compound  symmetry  theory  interband ε2 at 2 eV
Ag₅MgTcY₄Zr₈  C2/m  ML-r²SCAN  20.9
Mo4AlSbC2  P-6m2  ML-r²SCAN  17.4
Al₄Fe₃Mn₂  P1  ML-r²SCAN  18.5
Au₄Ge₂Zr₃  P6̄2m  ML-r²SCAN  21.2
Al₈MoNi₂Zr  Pmma  ML-r²SCAN  24.6
MgRh₄Ti₃  R3̄m  ML-r²SCAN  16.7
NiPt₂Sc₄Zn  R3̄m  ML-r²SCAN  6.48
FeNi2IrPd12  P4/mmm  ML-r²SCAN  21.5
HgPo₂Sb  R3m  ML-r2SCAN+rVV10  30.0
Nb₉O₆Se₁₂Ti₂  C2/m  ML-r2SCAN+rVV10  9.5
Ba3RuP3  C2/m  ML-r²SCAN  9.0
BaCaS₃Th  P3̄m1  ML-r2SCAN+rVV10  1.64
FeGeIr₂  P4/mmm  ML-r²SCAN  23.8
La12Hf2Zn10Cu6Pt9  Im-3  ML-r²SCAN  16.9
Sr2AgSb2  C2/m  ML-r2SCAN+rVV10  13.8
AuPd₂Zn₉  P4/mmm  ML-r²SCAN  12.7
GaLaZn₃  Cmme  ML-r²SCAN  19.7
BiIrMo₃Nb₈V₃  Pm  ML-r²SCAN  30.0
Ag₄Al₄Zn₅  I4̄2d  ML-r²SCAN  26.6
NaTh2S3  R-3m  ML-r²SCAN  3.24
FSc₂Zn₈  Immm  ML-r²SCAN  22.4
IrGa2Ge  Cmcm  ML-r²SCAN  24.0
Bi₂Pt₂Y  I4/mmm  ML-r²SCAN  19.3
B₂CoNiSc  I4̄m2  ML-r²SCAN  17.6
AsIn₂La₃  Cmcm  ML-r²SCAN  14.4
HfRh₃Si₇  R3̄c  ML-r²SCAN  21.0
Co₂GaNi₂Pd₂Ta  P4̄m2  ML-r²SCAN  25.8
Mn₅Rh₆Sn₃TaZr₇  P4̄2m  ML-r²SCAN  20.6
LaZrP3  Cmcm  ML-r²SCAN  13.2
MgSi3Al  P21/m  ML-r²SCAN  14.7
La₄MgPd₄Si₈Tl₃  P4/nmm  ML-r²SCAN  20.6
Al₉Cu₁₁Ir₁₂Nb₆Ti₁₀  P23  ML-r²SCAN  26.4